Machine-learning estimates, not calculations

[ML-HSE06] monoclinic HfO2, Fe(i)^+3: activation energy for migration = 3.33 eV
[ML-r²SCAN] SiC [#186], interstitial vanadium diffusion, 4H, +1 charge state: migration barrier = 3.11 eV
[ML-HSE06] alpha-quartz SiO2 [P3221], Li at a site normally held by Si paired with B occupying one Si site at nearest-neighbour distance: complex binding energy, B_Si(-1) + Li_Si(-3) → B_Si–Li_Si(-4) = -2.13 eV